Surrogate-model predictions

Q: What does ML-DFT-HSE06 give for a complex of vanadium on the silicon site and vanadium on the silicon site in 4H-silicon carbide (remark: shallow levels aren't counted)?
A: The trap level E$_t$ − E$_v$ (1-/2-) is 2.59 eV.

Task: estimate the ML-DFT-HSE06 result for the silicon–hydrogen complex (Si$_{S}$–H$_{i}$) in molybdenite (molybdenum disulfide) (P6$_3$/mmc) (remark: shallow levels aren't counted).
Answer: trap level E$_t$ − E$_v$ (0/1-) 0.49 eV